Predictions of a model fitted to DFT for known or invented materials (not calculations).

* ZrTiMnSi3 (P21/m), (10-1) surface: ML-r²SCAN surface energy σ 1.89 J m⁻²
* B15H14O3 (Pc): ML-r²SCAN+rVV10 m$_h$* 12.6 m₀
* monolayer PtTe2 on TiS2: ML-r²SCAN+rVV10 with HSE06 band edges (remark: this method failed a lab check) n-SBH 1.03 eV
* amorphous Ge–Te–S (28 at.% Ge, 51 at.% Te and 21 at.% S): ML-r²SCAN with HSE06's shift (remark: a learned potential made the glass; this method failed a lab check) predicted E$_{Tauc}$ 0.74 eV
* amorphous Co–Nb–B (63 at.% Co, 9 at.% Nb and 28 at.% B): ML-r²SCAN (remark: a learned potential made the glass) formation energy -0.06 eV per atom
* Ta (tantalum metal) (No. 229), Si in dilute solid solution: ML-r²SCAN enthalpy of solution from the pure element -0.68 eV
* Ga$_{0.75}$Al$_{0.25}$As/In$_{0.125}$Al$_{0.6875}$Ga$_{0.1875}$As$_{0.875}$P$_{0.125}$ interface, strained to InP (110): ML-HSE06 with spin–orbit coupling (remark: this method failed a lab check) valence-band offset (Al$_{0.25}$Ga$_{0.75}$As minus In$_{0.125}$Al$_{0.6875}$Ga$_{0.1875}$As$_{0.875}$P$_{0.125}$) 0.28 eV
* C$_{18}$H$_{32}$CuV$_2$O$_{16}$ (No. 2): ML-r²SCAN+rVV10 predicted bandgap 1.39 eV